Provenance: each value below was estimated by a machine-learned model emulating the named method, and none was calculated or measured. Some random noise has been added.

Note that the estimated r2SCAN relaxed separation energy per unit area for the Au(111)/X2 oxyorthosilicate-type Y2SiO5(-111) interface after the addition of 4.0e14 N atoms per square centimetre (remark: not checked against measurements) is about 0.0 J/m².
The relaxed interfacial work of separation obtained with estimated r2SCAN+rVV10 for the interface between Co(0001) and tetragonal zirconia-type HfO2(001) containing F at a coverage of 0.21 ML (remark: this method failed a lab check: a work of adhesion's change between two substrates) is 1.5 J/m².
Going by estimated r2SCAN+rVV10, the work of adhesion (energy per area to part the interface into relaxed surfaces, leaving the impurity where the energy is lower) for Pb(001) on Ta-ended TaB2(0001) (aluminium diboride structure) with 4.0 atoms/nm² of S trapped beneath the film (remark: this method has passed no lab check, and failed one on pairs that react) should be 1.27 J/m².
[estimated r2SCAN+rVV10] The relaxed separation energy per unit area for the Ir(111)/rock salt-type SrO(110) boundary decorated with Cl at a coverage of 0.65 ML (remark: this method failed a lab check: a work of adhesion's change between two substrates) is about 1.1 J/m².
The estimated r2SCAN result for the relaxed work of separation (impurity left on the energetically preferred surface) of Ni(111) on X2 oxyorthosilicate-type Y2SiO5(-111) with B at an areal density of 10.6 nm^-2 trapped beneath the film (remark: not checked against measurements) is 1.02 J/m2.
The estimated r2SCAN relaxed separation work for the interface between Ag(001) and fluorite-type CdF2(111) containing Si impurities at 1.2e15 cm⁻² (remark: not checked against measurements) is about 0.4 J/m2.
